Approximate values from a learned model for materials that may not exist:

3C-SiC covered by a-Nb₀.₉Hf₀.₁O₂.₄₅ | ML-r²SCAN with hybrid band edges (remark: a learned potential made the glass; this method failed a lab check) | conduction band step from 3C-SiC to Nb₀.₉Hf₀.₁O₂.₄₅: 0.8 eV
CuAu(101) on LaPO4(010) (monazite structure) | ML-r²SCAN+rVV10 with HSE06 band edges | barrier height ΦBn: 4.0 eV
1L-WSe₂ covered by a-Hf₀.₈Lu₀.₂O₁.₉ | ML-r²SCAN with hybrid band edges (remark: a learned potential made the glass; this method failed a lab check) | conduction band step from WSe₂ to Hf₀.₈Lu₀.₂O₁.₉: 1.7 eV
Bi₃NbO₅Cl₄ (P2₁/m) | ML-r²SCAN+rVV10 | estimated energy band gap: 2.3 eV
Gd2P4ClO15F3 (P21/m) | ML-r²SCAN+rVV10 | heat of formation: -2.5 eV/atom
Y₂CdSe₄ (Fd3̄m), neutral vacancy on the yttrium sublattice (V_Y), Y-rich conditions | ML-r²SCAN+rVV10 | defect formation energy: 8.9 eV
Fr2TiAs2 (Ibam) | ML-r2SCAN | electronic part of the relative permittivity (εel): 7.6
Y₇VRhNi₇As₈ (Pm) | ML-r2SCAN | heat of formation: -1.1 eV/atom
Cd12Po2Se9S (R3m) | ML-r²SCAN and HSE06 | static dielectric constant ε0: 10
rock-salt MgO (100) with an orthorhombic TiGe₂ (111) overlayer, fit 2 | ML-r²SCAN+rVV10 with HSE06 band edges (remark: this method failed a lab check) | barrier height ΦBn: 4.2 eV
RuLu/a-ZrO₂ stack | ML-r2SCAN (remark: a learned potential made the glass; this method failed a lab check) | effective metal work function: 3.6 eV
amorphous Mg68Al19Na13 oxide | ML-r²SCAN with HSE06's shift (remark: a learned potential made the glass; this method failed a lab check) | estimated optical gap E_opt from Tauc extrapolation: 4.3 eV
TiY2Te4 (Fd-3m), at 300 K | ML-r²SCAN+rVV10 | isotopically pure κph: 3.2 W/(m K)
a-Y₀.₅₁Zr₀.₂₈Hf₀.₂₁O₁.₇₄₅ | ML-r²SCAN+rVV10 (remark: a learned potential made the glass) | elastic modulus (E): 128 GPa
Ba (110)/CdF₂ (110) | ML-r²SCAN+rVV10 (remark: this method failed a lab check) | work of separation (WoS): 2.4 J m-2
amorphous SiO₂/HfO₂ stack with an oxide layer whose cations are 75% tin and 25% tantalum | ML-r2SCAN (remark: a learned potential made the glass; this method failed a lab check; the HfO2 is largely crystalline) | threshold voltage shift ΔVth: -0.09 V